Machine-learning estimates, not calculations

interface between Mg(0001) and MgCO₃(101̄4)
functional: ML-predicted r2SCAN+rVV10
remark: this method failed a lab check: a work of adhesion's change between two substrates
interfacial cleavage energy: 0.37 J/m2

TaIr₃(100) grown on Sc₂Se₃(001)
functional: ML-predicted r2SCAN+rVV10
remark: this method failed a lab check: work of separation
work of separation (WoS): 2 J/m2

Ti₅Te₄(110) grown on HfSiO₄(110)
functional: ML-predicted r2SCAN+rVV10
remark: this method failed a lab check: work of separation
work of separation (WoS): 0.39 J/m2

RbSmSe₂(101̄4) grown on PdS(110)
functional: ML-predicted r2SCAN+rVV10
work of separation (WoS): 0.63 J/m2

I4/mmm K2UO4(001) on I-4 Cu2ZnGeTe4(001)
functional: ML-predicted r2SCAN+rVV10
work of separation (WoS): 0.6 J/m2

trigonal La₂O₃(0001) grown on AgAlSe₂(110)
functional: ML-predicted r2SCAN+rVV10
work of separation (WoS): 0.81 J/m2

CoSi₂(110) grown on MgPd(100)
functional: ML-predicted r2SCAN+rVV10
work of separation (WoS): 3.34 J/m2

MnIr(110) grown on Pt₃Ge₂(101)
functional: ML-predicted r2SCAN+rVV10
work of separation (WoS): 3.41 J/m2